{"formula": "Li8OBr3Cl3", "sg": "R-3m, rhombohedral", "xc": "ML-r²SCAN", "predicted VBM–CBM gap [eV]": 5.09}
{"formula": "AuZn3Al", "sg": "P21, monoclinic", "xc": "ML-r²SCAN", "predicted VBM–CBM gap [eV]": 0.00}
{"formula": "Rb2W(O2)4", "sg": "P21/c, monoclinic", "xc": "ML-r2SCAN+rVV10", "K_0 [GPa]": 28.0}
{"formula": "Ti4Al2Ge3RuRh2", "sg": "P2/m, monoclinic", "xc": "ML-r2SCAN, from the Fermi surface", "mean plasma frequency [eV]": 2.28}
{"formula": "TaO2(100) deposited on CaZn2P2(0001)", "xc": "ML-r2SCAN+rVV10 with HSE06 band edges", "remark": "this method failed a lab check", "barrier height Φ_Bn [eV]": 1.06}
{"formula": "BeF2(10-10)/Sm(0001) junction", "xc": "ML-r2SCAN+rVV10", "remark": "this method failed a lab check", "W_sep [J m⁻²]": 1.81}
{"formula": "BaTi(PO4)2", "sg": "C2/m", "xc": "ML-r²SCAN", "conduction-band effective mass [mₑ]": 2.9}
{"formula": "GePtSe4", "sg": "C2/m, monoclinic", "xc": "ML-HSE06", "optical permittivity ε_opt": 12.4}
{"formula": "Te (tellurium)", "sg": "Im-3m, cubic", "case": "dilute-limit Ga incorporation", "xc": "ML-r²SCAN", "heat of solution with respect to the pure elemental solute [eV]": -0.48}
{"formula": "IrPd gate on HfSiO4, interfacial oxygen 4.5 nm⁻²", "xc": "ML-r²SCAN", "remark": "a learned potential made the glass", "W_sep (unrelaxed) [J m⁻²]": 1.16}
{"formula": "Ni3MoO6", "sg": "C2/m, monoclinic", "xc": "ML-HSE06", "predicted VBM–CBM gap [eV]": 2.42}
{"formula": "TiN2O6(-112) surface", "sg": "P1, triclinic", "xc": "ML-r2SCAN+U", "specific surface energy [J m⁻²]": 0.25}
{"formula": "Ba3GaN3(10-10) surface", "sg": "P63/m, hexagonal", "case": "from the bulk band edges", "xc": "ML-r²SCAN", "ionization potential (IP) [eV]": 2.35}
{"formula": "Ti (titanium)", "sg": "Fd-3m, cubic", "case": "dilute-limit Hf incorporation", "xc": "ML-r²SCAN", "heat of solution with respect to the pure elemental solute [eV]": 0.30}
{"formula": "Dy2CaO2(101) surface", "sg": "I4/mmm, tetragonal", "xc": "ML-r²SCAN", "specific surface energy [J m⁻²]": 0.81}
{"formula": "α-FeSi2 on top of InAs(001)", "xc": "ML-r²SCAN", "interfacial energy [J m⁻²]": 1.81}
{"formula": "Ti2Ga on top of InGaP2(001)", "xc": "ML-r²SCAN", "interfacial energy [J m⁻²]": -0.18}
{"formula": "Ag2ZnGeS4", "sg": "I-4, tetragonal", "case": "antisite Ag on the Zn sublattice (AgZn)", "xc": "ML-HSE06", "remark": "further charges may be stable", "ε(-1/0) − E_v [eV]": 0.44}
{"formula": "Mg2CdSe3", "sg": "Cc, monoclinic", "xc": "ML-r²SCAN", "optical permittivity ε_opt": 4.83}
{"formula": "amorphous Ge10As14S49Te27", "xc": "ML-r2SCAN+D3", "remark": "a learned potential made the glass", "energy of formation [eV atom⁻¹]": -0.05}
{"formula": "Cd(0001)/monolayer MoS2 junction", "xc": "ML-r2SCAN+rVV10 with HSE06 band edges", "remark": "this method failed a lab check", "barrier height Φ_Bn [eV]": 0.23}
{"formula": "CoRuPtGe(010) surface", "sg": "Pmn21, orthorhombic", "xc": "ML-r²SCAN", "specific surface energy [J m⁻²]": 1.58}
{"formula": "Al2CrV3O12", "sg": "C2/m, monoclinic", "xc": "ML-r2SCAN+U", "remark": "without LO-TO splitting", "ω_max(Γ) [1/cm]": 936}
{"formula": "Tl3Fe2Pd4Pt24S6", "sg": "P3m1, trigonal", "xc": "ML-r²SCAN", "formation energy per atom [eV atom⁻¹]": -0.23}